According to ML-HSE06 + spin-orbit coupling, In0.4375Ga0.5625As0.75P0.25/Si0.875Ge0.125 on Si0.25Ge0.75(001) (remark: this method failed a lab check) has a CBO (Si0.875Ge0.125 − In0.4375Ga0.5625As0.75P0.25) of -0.34 eV. According to ML-HSE06 + spin-orbit coupling, the In0.5625Al0.4375As/In0.875Al0.125P interface, coherently strained to (110)-oriented In0.0625Al0.9375P (remark: this method failed a lab check) has a CBO (In0.875Al0.125P − In0.5625Al0.4375As) of 0.08 eV. According to ML-HSE06 + spin-orbit coupling, InP/In0.125Al0.6875Ga0.1875As0.6875Sb0.3125 on InP(001) (remark: this method failed a lab check) has a CBO (In0.125Al0.6875Ga0.1875As0.6875Sb0.3125 − InP) of 0.64 eV. At the ML-HSE06 + spin-orbit coupling level, the Hg0.3125Zn0.4375Mg0.25S/AlAs0.625Sb0.375 interface, coherently strained to (110)-oriented AlP0.3125Sb0.6875 (remark: this method failed a lab check) shows a CBO (AlAs0.625Sb0.375 − Hg0.3125Zn0.4375Mg0.25S) of 1.03 eV. At the ML-HSE06 + spin-orbit coupling level, the In0.1875Al0.5Ga0.3125As/GaAs0.5625Sb0.4375 interface, coherently strained to (001)-oriented GaAs (remark: this method failed a lab check) shows a CBO (GaAs0.5625Sb0.4375 − In0.1875Al0.5Ga0.3125As) of -0.09 eV. According to ML-HSE06 + spin-orbit coupling, the AlP/Al0.75Ga0.25As0.9375Sb0.0625 interface, coherently strained to (001)-oriented In0.25Ga0.75As (remark: this method failed a lab check) has a CBO (Al0.75Ga0.25As0.9375Sb0.0625 − AlP) of 0.58 eV. At the ML-HSE06 + spin-orbit coupling level, the Al0.375Ga0.625As0.5625Sb0.4375/In0.1875Ga0.8125As0.1875Sb0.8125 interface, coherently strained to (001)-oriented InP (remark: this method failed a lab check) shows a CBO (In0.1875Ga0.8125As0.1875Sb0.8125 − Al0.375Ga0.625As0.5625Sb0.4375) of -0.17 eV. According to ML-HSE06 + spin-orbit coupling, the Al0.25Ga0.75As0.3125Sb0.6875/Al0.125Ga0.875As0.25Sb0.75 interface, coherently strained to (001)-oriented InAs (remark: this method failed a lab check) has a CBO (Al0.125Ga0.875As0.25Sb0.75 − Al0.25Ga0.75As0.3125Sb0.6875) of -0.07 eV. According to ML-HSE06 + spin-orbit coupling, the ZnS0.3125Se0.5Te0.1875/Ge interface, coherently strained to (001)-oriented AlP (remark: this method failed a lab check) has a CBO (Ge − ZnS0.3125Se0.5Te0.1875) of -0.12 eV. According to ML-HSE06 + spin-orbit coupling, MgS0.1875Se0.8125/ZnSe0.4375Te0.5625 on InP(001) (remark: this method failed a lab check) has a CBO (ZnSe0.4375Te0.5625 − MgS0.1875Se0.8125) of -0.11 eV. At the ML-HSE06 + spin-orbit coupling level, the In0.3125Ga0.6875P0.4375Sb0.5625/AlAs0.5625Sb0.4375 interface, coherently strained to (001)-oriented InP (remark: this method failed a lab check) shows a CBO (AlAs0.5625Sb0.4375 − In0.3125Ga0.6875P0.4375Sb0.5625) of 0.23 eV. According to ML-HSE06 + spin-orbit coupling, GaAs/Al0.1875Ga0.8125As0.125P0.875 on GaP(001) (remark: this method failed a lab check) has a CBO (Al0.1875Ga0.8125As0.125P0.875 − GaAs) of -0.02 eV. At the ML-HSE06 + spin-orbit coupling level, the Al0.75Ga0.25As0.4375P0.5625/AlP interface, coherently strained to (001)-oriented GaAs0.9375Sb0.0625 (remark: this method failed a lab check) shows a CBO (AlP − Al0.75Ga0.25As0.4375P0.5625) of -0.29 eV. At the ML-HSE06 + spin-orbit coupling level, Al0.375Ga0.625As/Hg0.1875Zn0.8125S0.5Se0.5 on Ge(110) (remark: this method failed a lab check) shows a CBO (Hg0.1875Zn0.8125S0.5Se0.5 − Al0.375Ga0.625As) of -0.66 eV. According to ML-HSE06 + spin-orbit coupling, the AlAs0.8125Sb0.1875/In0.4375Al0.5625As0.3125P0.1875Sb0.5 interface, coherently strained to (001)-oriented InP (remark: this method failed a lab check) has a CBO (In0.4375Al0.5625As0.3125P0.1875Sb0.5 − AlAs0.8125Sb0.1875) of 0.27 eV. At the ML-HSE06 + spin-orbit coupling level, the Al0.4375Ga0.5625Sb/Al0.125Ga0.875Sb interface, coherently strained to (001)-oriented InAs (remark: this method failed a lab check) shows a CBO (Al0.125Ga0.875Sb − Al0.4375Ga0.5625Sb) of -0.26 eV. At the ML-HSE06 + spin-orbit coupling level, the Zn0.5Mg0.5S0.625Se0.375/In0.0625Al0.9375P interface, coherently strained to (001)-oriented In0.3125Al0.6875P (remark: this method failed a lab check) shows a CBO (In0.0625Al0.9375P − Zn0.5Mg0.5S0.625Se0.375) of -0.40 eV. At the ML-HSE06 + spin-orbit coupling level, the Cd0.1875Mg0.8125S0.6875Te0.3125/Zn0.3125Cd0.1875Mg0.5Se interface, coherently strained to (001)-oriented InP (remark: this method failed a lab check) shows a CBO (Zn0.3125Cd0.1875Mg0.5Se − Cd0.1875Mg0.8125S0.6875Te0.3125) of -0.29 eV. At the ML-HSE06 + spin-orbit coupling level, the Al0.3125Ga0.6875As/Al0.75Ga0.25As0.6875P0.3125 interface, coherently strained to (001)-oriented GaAs (remark: this method failed a lab check) shows a CBO (Al0.75Ga0.25As0.6875P0.3125 − Al0.3125Ga0.6875As) of -0.17 eV. At the ML-HSE06 + spin-orbit coupling level, AlAs0.5N0.5/Al0.25Ga0.75As on GaAs(001) (remark: this method failed a lab check) shows a CBO (Al0.25Ga0.75As − AlAs0.5N0.5) of 0.10 eV. According to ML-HSE06 + spin-orbit coupling, the In0.0625Ga0.9375As0.6875P0.3125/In0.1875Ga0.8125As0.9375P0.0625 interface, coherently strained to (001)-oriented InP (remark: this method failed a lab check) has a CBO (In0.1875Ga0.8125As0.9375P0.0625 − In0.0625Ga0.9375As0.6875P0.3125) of -0.19 eV. At the ML-HSE06 + spin-orbit coupling level, the GaSb/Al0.6875Ga0.3125As0.75Sb0.25 interface, coherently strained to (001)-oriented GaSb (remark: this method failed a lab check) shows a CBO (Al0.6875Ga0.3125As0.75Sb0.25 − GaSb) of -0.02 eV. According to ML-HSE06 + spin-orbit coupling, Al0.3125Ga0.6875As/In0.4375Al0.125Ga0.4375P on InP(110) (remark: this method failed a lab check) has a CBO (In0.4375Al0.125Ga0.4375P − Al0.3125Ga0.6875As) of 0.10 eV. At the ML-HSE06 + spin-orbit coupling level, the In0.125Al0.875As0.375P0.625/GaP interface, coherently strained to (001)-oriented AlP (remark: this method failed a lab check) shows a CBO (GaP − In0.125Al0.875As0.375P0.625) of 0.45 eV.